At the ML-r²SCAN level, a (110) slab of Ag<sub>3</sub>AlCu<sub>3</sub>GaSr<sub>6</sub> in P4/mmm shows a work function of 2.69 eV.
According to ML-r²SCAN, a (100) slab of Si<sub>5</sub>Ti in P-1 has a work function of 4.70 eV.
At the ML-r²SCAN level, the (0001) surface of CaNb3S6 in P6322 shows a work function of 2.01 eV.
At the ML-r²SCAN level, the (013) surface of B2CN in Pmma shows a work function of 4.16 eV.
At the ML-GGA-PBEsol level, a (02-21) slab of La<sub>3</sub>Pd<sub>4</sub> in R-3 shows a work function of 3.01 eV.
According to ML-GGA-PBEsol, the (101) surface of CsLi4Te2S in P4/mmm has a work function of 3.69 eV.
At the ML-r²SCAN level, a (110) slab of In<sub>2</sub>IrMg<sub>2</sub>Rh in P4<sub>2</sub>/nnm shows a work function of 3.90 eV.
At the ML-r²SCAN level, a (31-1) slab of C<sub>6</sub>LuSm<sub>3</sub>W<sub>4</sub> in C2/m shows a work function of 3.44 eV.